Machine-learning estimates, not calculations

monoclinic HfO2, Ni at an interstitial site adjacent to the C_Hf substitutional defect
functional: estimated HSE06
remark: shallow levels aren't counted
transition level above valence band (+3/+2): 1.2 eV